Machine-learning estimates, not calculations

Q: What does ML-estimated HSE06 give for the Mn_i defect and one Na atom in an interstitial position side by side in o-HfO2 (space group Pca21) (remark: shallow levels aren't counted)?
A: The energy of the +2/+1 transition below the conduction band bottom is 2.56 eV.

Task: estimate the ML-estimated HSE06 result for the first-neighbour pair formed by one Li atom in an interstitial position and the F_O substitutional defect in monoclinic ZrO2 (space group P21/c).
Answer: neutral-state association energy 0.37 eV

Q: What does surrogate HSE06 give for Cl on C's site next to interstitial Li in 4H-SiC (space group P63mc)?
A: The binding energy when E_F lies at the valence band's top is -1.07 eV.

Q: What does ML-r2SCAN give for Y substituting Ge and migrating via a Ge vacancy in the +3 charge state in Ge (diamond-cubic)?
A: The rate-limiting migration barrier is 1.91 eV.

Q: What does ML-HSE06 give for the Ag_Al-Al_O complex in α-Al2O3 (remark: shallow levels aren't counted)?
A: The -1/-2 thermodynamic level below the CBM is 2.44 eV.

Task: estimate the surrogate HSE06 result for substitutional tungsten on the zinc sublattice beside a tungsten atom occupying an indium site in InGaZnO4 (space group P2/m) (an ordered alloy).
Answer: complex binding energy with E_F at the conduction band's bottom -0.03 eV

Task: estimate the surrogate HSE06 result for Mo on In's site next to Na on In's site in cubic In2O3 (remark: shallow levels aren't counted).
Answer: ε(+2/+1) − E_V 0.15 eV

Task: estimate the estimated HSE06 result for Mo on the Ga site beside a C_O substitution in β-Ga2O3 (remark: shallow levels aren't counted).
Answer: position of the +5/+4 level above the VBM 1.59 eV

Task: estimate the surrogate HSE06 result for a Na_B substitution beside Be substituting for B in zinc-blende BN (remark: shallow levels aren't counted).
Answer: E(-1/-2) − E_VBM 2.25 eV

Q: What does estimated HSE06 give for Ba on the Al sublattice immediately neighbouring substitutional Be on the Al site in wurtzite AlN?
A: The binding energy for E_F pinned at mid-gap is -0.02 eV.

Task: estimate the ML-estimated HSE06 result for Mg on C's site next to interstitial Cr in diamond.
Answer: binding energy of the neutral pair 7.06 eV

Q: What does estimated HSE06 give for migration of interstitial tungsten in Si (space group Fd-3m) (diamond-cubic, charge +2)?
A: The hopping barrier for long-range diffusion is 1.72 eV.